# Output of a DFT surrogate (not first-principles results)

the (102) LaPd₅Hg₂ surface (I4/mmm) was studied in ML-DFT-r2SCAN, where its work function Φ equals 3.93 eV.
the junction between Ag₀.₅K₀.₅NbO₃ and KNbO₃, (001) orientation, at the in-plane lattice constant of La₀.₅Bi₀.₅GaO₃ was studied in an ML model of a dielectric-dependent hybrid+SOC (remark: this method failed a lab check), where its VBM of K₀.₅Ag₀.₅NbO₃ relative to KNbO₃ equals 0.57 eV.
Within ML-HSE06+SOC, the junction between AlP₀.₅₆₂₅As₀.₄₃₇₅ and InP, (001) orientation, at the in-plane lattice constant of GaAs (remark: this method failed a lab check) is found to have a CBM of InP relative to AlAs₀.₄₃₇₅P₀.₅₆₂₅ of -0.05 eV.
Pr₃Si₄Ni₁₂As₂ (C2/c) was studied in ML-DFT-r2SCAN, where its ρ(300 K) equals 70 μΩ cm.
Within ML-r²SCAN+rVV10, Tl₂YScTe₄ (P2/m) is found to have an average electron effective mass of 0.71 m0.
Within ML-DFT-r2SCAN, AlGa₇As₈ (P3m1) is found to have a high-frequency dielectric constant of 10.9.
yttrium metaborate (Pbcn) was studied in ML-r²SCAN+rVV10, where its shear modulus μ equals 60 GPa.
Ga₃AlTeSe₃ (Cm) was studied in ML-r²SCAN+rVV10, where its isotopically pure average lattice thermal conductivity at 300 K (r2SCAN, BTE) equals 9.6 W m-1 K-1.
Within ML-DFT-r2SCAN, the (0001) CaY₂O₄ surface (R3̄m) is found to have an E_vac − E_VBM of 6.22 eV.
Within an ML model of a learned potential, amorphous Ge27Te46S27 is found to have a density of 4.42 g/cm^3.
The (001) surface of CaGd6TcSi8O28 (P1) was studied in ML-DFT-r2SCAN, where its surface energy equals 1.07 J m⁻².
Within ML-DFT-r2SCAN, TlSbS₄ (Imma) is found to have a high-frequency dielectric constant of 7.65.
the (210) Y(OH)S surface (Pnma) was studied in ML-DFT-r2SCAN, where its E_vac − E_VBM equals 5.66 eV.
Within ML-DFT-HSE06, scandium sesquisulfide (Ia3̄) is found to have an estimated VBM–CBM gap of 2.56 eV.
Hf₃FeCo₄ (P4/mmm) was studied in ML-DFT-r2SCAN, where its bare plasma frequency ω_pl equals 3.88 eV.
Te₀.₄₅Se₀.₃Ge₀.₂Sb₀.₀₅ glass was studied in ML-r²SCAN+rVV10 (remark: a learned potential made the glass), where its density equals 5.04 g/cm^3.